Values estimated by a neural network (not calculations):

Q: What does ML-r2SCAN+rVV10 give for Ge5O4Te (R3m)?
A: The shear modulus G is 18.0 GPa.

Task: estimate the ML-r2SCAN+rVV10 result for Bi2In5Ca (Pbam).
Answer: estimated band gap 0.00 eV

Q: What does ML-r2SCAN+rVV10 give for Si34.3Al3.4O39.2N23 glass (remark: a learned potential made the glass)?
A: The ΔE_form is -2.17 eV atom⁻¹.

Q: What does ML-DFT-r2SCAN give for Li4KIBr4 (Ccc2)?
A: The mh* is 2.56 m_e.

Q: What does ML-r2SCAN with HSE06 band edges give for nitrogen on the sulfur site (NS) in CdCu2GeS4 (Pmn2_1) (at the allowed chemical potentials that minimize its formation energy) (remark: further charges may be stable)?
A: The formation energy for EF in the middle of the band gap is 2.45 eV.

Q: What does ML-HSE06 with spin–orbit coupling give for GaAs/Si0.4375Ge0.5625 on Si0.25Ge0.75(001) (remark: this method failed a lab check)?
A: The ΔEv (GaAs relative to Si0.4375Ge0.5625) is -0.18 eV.

Task: estimate the ML-r2SCAN+rVV10 result for ZnWO4(010) grown on CoPt(101) (remark: this method failed a lab check).
Answer: work of separation W_sep 1.29 J m-2

Task: estimate the ML-DFT-r2SCAN result for IrScO3 (P63/m).
Answer: lattice contribution to the thermal conductivity at 300 K (directional average, single isotope per element, r2SCAN + BTE) 15.9 W/(m·K)

Q: What does ML-r2SCAN+rVV10 with HSE06 band edges give for a film of HfS2(0001) on ZnF2(110)?
A: The ΔEv (HfS2 relative to ZnF2) is 3.59 eV.

Task: estimate the ML-HSE06 with spin–orbit coupling result for the CdS0.4375Se0.5625/MgSe0.4375Te0.5625 interface grown on InP(001) (remark: this method failed a lab check).
Answer: ΔEc (MgSe0.4375Te0.5625 relative to CdS0.4375Se0.5625) 1.44 eV

Q: What does ML-DFT-r2SCAN give for a neutral Al vacancy in YPd5Al2 (I4/mmm) (Al-rich)?
A: The E_form is 2.37 eV.

Task: estimate the ML-DFT-r2SCAN result for Bi2SnGa4Mg2O13 (3-1-21) (R-3).
Answer: E_surf 0.99 J m-2

Q: What does ML-DFT-r2SCAN give for Zr4Hf10B3N9 (2 0 1) (C2/m)?
A: The vacuum work function is 3.14 eV.

Q: What does ML-HSE06 with spin–orbit coupling give for the In0.25Ga0.75As0.375P0.625/AlAs0.3125P0.6875 interface grown on InP(001) (remark: this method failed a lab check)?
A: The ΔEv (In0.25Ga0.75As0.375P0.625 relative to AlAs0.3125P0.6875) is 0.47 eV.

Task: estimate the ML-DFT-r2SCAN result for a neutral vacancy on the oxygen sublattice (VO) in Th8Ag8O27 (R3m) (under oxygen-rich conditions).
Answer: E_form 0.09 eV

Q: What does ML-r2SCAN+rVV10 with HSE06 band edges give for KMgF3(110) (cubic perovskite structure) with a Ce(111) overlayer?
A: The ΦBn is 2.25 eV.

Q: What does ML-DFT-r2SCAN give for Rh2NaH7 (Cmmm)?
A: The ħω_p is 4.47 eV.

Task: estimate the ML-DFT-r2SCAN result for Zn6Au3Sr2 (21-30) (P-62m).
Answer: E_surf 0.81 J m-2

Q: What does ML-r2SCAN+U give for MnSrO2 (Cmmm)?
A: The estimated band gap is 1.90 eV.

Task: estimate the ML-DFT-r2SCAN result for Ba3MgSi2O8 (P-3m1).
Answer: electronic contribution to the dielectric constant from r2SCAN 3.30

Q: What does ML-DFT-r2SCAN give for Ni3SiAl2 (P4/mmm)?
A: The shear modulus G is 77 GPa.

Q: What does ML-DFT-r2SCAN give for amorphous Si83Ta17 oxide (remark: a learned potential made the glass)?
A: The energy of formation per atom is -2.93 eV atom⁻¹.

Q: What does ML-DFT-r2SCAN give for the YAs/BP(001) contact?
A: The γ_int is 1.29 J m-2.

Task: estimate the ML-DFT-r2SCAN result for Ti4GaS8 (R-3m).
Answer: shear modulus G 29.2 GPa

Task: estimate the ML-DFT-r2SCAN result for HPt5Al (P4/mmm).
Answer: ΔEf -0.42 eV atom⁻¹

Q: What does an ML model of a dielectric-dependent hybrid with spin–orbit coupling give for the BaSnO3/KTa0.25Nb0.75O3 interface grown on SrZr0.75Sn0.25O3(001) (remark: this method failed a lab check)?
A: The ΔEv (BaSnO3 relative to KTa0.25Nb0.75O3) is -0.62 eV.

Task: estimate the ML-DFT-HSE06 result for AuSn18In7Na7Cs3 (P-1).
Answer: estimated band gap 0.56 eV

Q: What does ML-DFT-HSE06 give for TlC3H2S (P-1)?
A: The ΔEf is -0.02 eV atom⁻¹.

Q: What does ML-r2SCAN+rVV10 give for CeSeCl (P2_1/c)?
A: The CBM effective mass is 27.2 m_e.

Task: estimate the ML-DFT-r2SCAN result for the a-SiO2/a-HfO2 heterostructure with a ternary oxide interlayer of 75 cation% Al and 25 cation% Ga (remark: a learned potential made the glass; this method failed a lab check; the HfO2 is largely crystalline).
Answer: ΔVth 0.195 V

Task: estimate the ML-r2SCAN+rVV10 result for MnCuSb4Se8 (R3m).
Answer: ΔEf -0.32 eV atom⁻¹

Task: estimate the ML-r2SCAN with HSE06 band edges result for magnesium on the aluminum site (MgAl) in orthorhombic AlLi3F6 (at the allowed chemical potentials that minimize its formation energy) (remark: further charges may be stable).
Answer: formation energy for EF in the middle of the band gap -1.35 eV